Approximate values: calculated results with some random noise added.

This section concerns F on O's site next to a vacancy of O in Si2N2O (Cmc21), whose binding energy of the complex (positive means attraction) for F(O)[-] + Vac(O)[-] ⇌ (F(O)–Vac(O))[2-] in approximate r2SCAN meta-GGA is about -0.3 eV.
Here the binding energy of the complex (positive means attraction) for B(N)[0] + N(B)[+] ⇌ (B(N)–N(B))[+] for a defect pair of antisite N on the B sublattice and antisite B on the N sublattice (NB–BN) in hexagonal BN is given by approximate PBE0 as about 5.1 eV.
With the approximate r2SCAN meta-GGA functional, the binding energy of the complex (positive means attraction) for Ti(Si)[0] + Vac(Si)[2-] ⇌ (Ti(Si)–Vac(Si))[2-] for a defect pair of a Si vacancy defect and Ti replacing Si (VSi–TiSi) in 4H-SiC (remark: Ti_Si–v_Si can rearrange into a lower defect; v_Si can rearrange into a lower defect) works out to 0.46 eV.
The binding energy of the complex (positive means attraction) for N(O)[3+] + Nb(Hf)[+] ⇌ (N(O)–Nb(Hf))[4+] that approximate HSE06 hybrid DFT assigns to a defect pair of Nb replacing Hf and N replacing O (NbHf–NO) in monoclinic HfO₂ (P2₁/c) (remark: the host may rearrange around N_O–Nb_Hf(+4); the host may rearrange around N_O(+3)) is -0.30 eV.
This section concerns a defect pair of a F interstitial defect and Cl replacing O (Fᵢ–Cl(O)) in m-ZrO₂ (remark: F_i can rearrange into a lower defect), whose binding energy of the complex (positive means attraction) for Cl(O)[+] + Fᵢ[-] ⇌ (Cl(O)–Fᵢ)[0] in approximate r2SCAN meta-GGA is 1.3 eV.
